Estimates, from a fitted model

Columns: ML-estimated band gap [eV]; ML-estimated average atomic volume [Å³]; ML-estimated heat of formation [eV/at.]
Al3GdC3: 1.04 12.7 -0.46
CsAs2H5O6: 5.24 13.8 -1.3
LuInFe2O6: 1.75 11.6 -2.3
GaP0.1Sb0.9: 0.75 28 -0.24
Zn0.83Hg0.17Te: 1.45 29 -0.51
LiTbO2: 5.60 13.1 -3.2
SmCsSiSe4: 2.66 31 -1.5
Fe1.97Ga0.03O3: 2.20 10.1 -1.7
Zr0.15Ti0.85S3: 1.10 18.7 -1.3
Y6Cd3S14W: 2.07 23 -1.7
LiMgP0.8As0.2O4: 7.17 10.2 -2.8
tetragonal MoNd2O6 (P42/mnm, #136): 3.30 14.1 -3.1
Mn0.65Ge1.07Bi1.74Sb0.25Te5: 0.29 30 -0.24
CaH4O2Br2: 6.12 15.3 -1.5
Cd0.2Ga0.8Sb0.83Te0.17: 0.74 29 -0.24
Na6MgBr8: 6.25 27 -1.9
SbZr0.95Hf0.05O3: 3.02 16.3 -2.6
ZnSr2P2: 1.68 25 -1.0
Zn0.7Ni0.3H4Br2O2: 4.09 14.4 -1.0
monoclinic C0.97Ga0.03I (P21/c, #14): 1.74 27 0.33
copper diiodide: 1.48 32 -0.23
Sc2BaS4: 2.37 23 -2.3
Sr10B3I3O13: 4.94 19.1 -3.0
BeGeH2O4: 5.99 9.6 -1.9
cubic In0.04Y0.96O1.4H0.2 (Fm-3m, #225): 4.64 13.5 -3.5
Ge0.01Pb0.99S: 0.43 26 -0.51
KRhO2: 1.85 12.8 -1.3
BeGeAs2: 1.44 19.6 -0.21
CuPTe2: 0.93 24 -0.04
Ag2H11C5F3: 4.57 9.7 -0.37
BaAsBrO2: 3.89 21 -2.2
Zr0.6Hf0.4O2: 5.20 11.7 -3.8